ML-r²SCAN gives the (013) surface of TiCoSi [Pnma] an electron work function of 4.3 eV.
an ML model of a dielectric-dependent hybrid + SOC gives the interface of KSb₀.₂₅Nb₀.₇₅O₃ with Ba₀.₅Pb₀.₅Hf₀.₂₅Ti₀.₇₅O₃, (001) orientation, at the in-plane lattice constant of SrTiO₃ (remark: this method failed a lab check) a conduction-band offset (Ba₀.₅Pb₀.₅Hf₀.₂₅Ti₀.₇₅O₃ minus KNb₀.₇₅Sb₀.₂₅O₃) of 0.4 eV.
ML-r2SCAN with HSE06 band edges gives bromine substituting for fluorine (BrF) in lithium tetrafluoroaurate (LiAuF₄) [C2/c, No. 15] (remark: further charges may be stable) a (+1/0) charge transition level above the VBM of 1.0 eV.
ML-r2SCAN+rVV10 gives the interface between Cd(0001) and Sr-ended SrMoO₃(001) (cubic perovskite structure) (remark: this method failed a lab check) a W_sep of 0.9 J/m2.
ML-r2SCAN+rVV10 gives Fm-3m CaTe(100) on Pnma LaF3(010) (remark: this method failed a lab check) a W_sep of 0.6 J/m2.
ML-r2SCAN+rVV10 with HSE06 band edges gives C(0001) [P6₃/mmc] on top of CuInSe₂(110) [I4̄2d] (remark: this method failed a lab check) an n-type barrier height of 0.0 eV.
ML-HSE06 + SOC predicts that the interface of Al₀.₃₁₂₅In₀.₆₈₇₅P with AlSb₀.₇₅As₀.₂₅, (001) orientation, at the in-plane lattice constant of InAs (remark: this method failed a lab check) has a conduction-band offset (AlAs₀.₂₅Sb₀.₇₅ minus In₀.₆₈₇₅Al₀.₃₁₂₅P) of 0.5 eV.
ML-r2SCAN+rVV10 with HSE06 band edges predicts that NbN(100) [Fm3̄m] on top of Ta₃N₅(110) [Cmcm] (remark: this method failed a lab check) has an n-type barrier height of 0.2 eV.
ML-HSE06 + SOC predicts that Al0.625Ga0.375As0.375P0.625/GaP on In0.54Al0.46As(110) (remark: this method failed a lab check) has a conduction-band offset (GaP minus Al₀.₆₂₅Ga₀.₃₇₅As₀.₃₇₅P₀.₆₂₅) of -0.2 eV.
an ML model of a learned potential gives Te₇₅Ge₁₇Si₈ glass a mass density of 5.1 g/cm3.
ML-r²SCAN gives a (100)-oriented surface of Ca2 Co1 Cu1 N2 [P4₂/mnm, No. 136] an electron work function of 2.7 eV.
ML-r²SCAN predicts that C7 Ca1 N10 [Pc, No. 7] has a hole effective mass of 12 m_0.